Estimated by a model fitted to DFT

beryllium (10-10) (P63/mmc)/Hf3AlN (010) (Cmcm) stack
functional: surrogate r2SCAN+rVV10
interface separation energy: 3.86 J/m2

CoGa (110) (Pm-3m)/CuAl (001) (C2/m) stack
functional: surrogate r2SCAN+rVV10
interface separation energy: 2.78 J/m2

Fm-3m K2SnCl6(100) on P63/mmc LiO(10-12)
functional: surrogate r2SCAN+rVV10
interface separation energy: 0.82 J/m2

zinc gallate (100) (Fd-3m)/barium zirconate (100) (Pm-3m) stack
functional: surrogate r2SCAN+rVV10
interface separation energy: 1.87 J/m2

rubidium selenide (110) (Fm-3m)/zinc sulfide (110) (F-43m) stack
functional: surrogate r2SCAN+rVV10
interface separation energy: 0.6 J/m2

VNi3 (112) (I4/mmm)/potassium tetrachloroplatinate (111) (P4/mmm) stack
functional: surrogate r2SCAN+rVV10
remark: this method failed a lab check: work of separation
interface separation energy: 1.41 J/m2

LuPd (110) (Pm-3m)/Pt2Ge (10-11) (P-62m) stack
functional: surrogate r2SCAN+rVV10
interface separation energy: 3.63 J/m2

Im-3m Ta(110) on P42/mnm Bi2MgO6(100)
functional: surrogate r2SCAN+rVV10
remark: this method failed a lab check: work of separation
interface separation energy: 6.33 J/m2